Neural-network predictions for known or invented materials:

ML-r2SCAN meta-GGA run on C4 Cr4 Nd1 (space group #87) (remark: 4f levels left out) finished: estimated Eg = 0.00 eV
ML-r2SCAN meta-GGA run on Ga3 Hf4 Ir1 (space group #141) finished: estimated Eg = 0.00 eV